# Neural-network predictions (not calculations)

| crystal | space group | case | theory | result |
|---|---|---|---|---|
| Co2Sn7Sb7Rh8 | Ima2 | (121) surface | an ML model of the study of adsorption in HSE06 (starting from r2SCAN's structures) | O adsorption energy (HSE06) 0.83 eV |
| ZrAuGa2(111) surface | #123 | - | an ML model of the study of adsorption in HSE06 (starting from r2SCAN's structures) | HSE06 adsorption energy of HCOO -2.35 eV |
| SrNiGe3(101) surface | #107 | - | ML-RPBE | oxygen adsorption energy calculated with the RPBE functional -0.47 eV |
| Ca2La2In3Sn(01-15) surface | #166 | - | an ML model of the study of adsorption in HSE06 (starting from r2SCAN's structures) | O adsorption energy (HSE06) -2.17 eV |
| PtAg(0001) surface | #166 | - | ML-r2SCAN | Ead of F using r²SCAN 0.30 eV |
| LaBe6Al3In2Ag3(100) surface | #119 | - | ML-RPBE | E_ads of OH (RPBE) -1.53 eV |
| Pd3AgGe(100) surface | #129 | - | ML-RPBE | nitrogen adsorption energy calculated with the RPBE functional 1.36 eV |
| BaSrNi(10-1) surface | #11 | - | an ML model of the study of adsorption in HSE06 (starting from r2SCAN's structures) | H adsorption energy (HSE06) -0.64 eV |
| HfZnAl(11-22) surface | #194 | - | ML-RPBE | E_ads of OH (RPBE) -1.52 eV |
| magnesium indium sulfide (MgIn2S4) | #121 | (102) slab | an ML model of the study of adsorption in HSE06+D4 (starting from r2SCAN+rVV10's structures) | HSE06-D4 adsorption energy of CO -0.60 eV |
| TaV2Mo3(110) surface | #123 | - | ML-RPBE | hydrogen adsorption energy calculated with the RPBE functional -0.79 eV |
| Co2Ge3(11-1) surface | #15 | - | an ML model of the study of adsorption in HSE06+D4 (starting from r2SCAN's structures) | HSE06-D4 adsorption energy of OH -0.37 eV |
| TaMnIrPt | Pmmm | (001) surface | ML-RPBE | hydrogen adsorption energy calculated with the RPBE functional -0.47 eV |
| ScSi | Pnma | (210) surface | an ML model of the study of adsorption in HSE06+D4 (starting from r2SCAN's structures) | HSE06-D4 Ead of O -1.73 eV |
| Lu3SiSe2 | Immm | (001) surface | ML-RPBE | carbon adsorption energy calculated with the RPBE functional 2.86 eV |
| Ir2MoAl(001) surface | #123 | - | ML-r2SCAN | Ead of H using r²SCAN -0.71 eV |
| Ag2GeTe4 | I-42m | (301) surface | an ML model of the study of adsorption in HSE06 (starting from r2SCAN's structures) | S adsorption energy (HSE06) 0.41 eV |
| BiScSe3(210) surface | #62 | - | ML-RPBE | oxygen adsorption energy calculated with the RPBE functional 0.81 eV |
| NiSrHf2O6(210) surface | #225 | - | an ML model of the study of adsorption in HSE06+D4 (starting from r2SCAN's structures) | HSE06-D4 Ead of F -0.38 eV |
| Co7Ge4(010) surface | #63 | - | an ML model of the study of adsorption in HSE06 (starting from r2SCAN's structures) | HSE06 adsorption energy of CO -1.65 eV |
| Zr6AsS4(110) surface | #12 | - | ML-RPBE | E_ads of CO (RPBE) -1.98 eV |
| FeNi20Zn2B6(011) surface | #44 | - | ML-r2SCAN | Ead of O using r²SCAN -0.47 eV |
| Pd3Cu5Au4(001) surface | #123 | - | ML-r2SCAN | Ead of O using r²SCAN 2.41 eV |
| Mg14AgAl | P4/mmm | (101) surface | ML-BEEF-vdW, on RPBE's structures | E_ads(S) from BEEF-vdW -2.10 eV |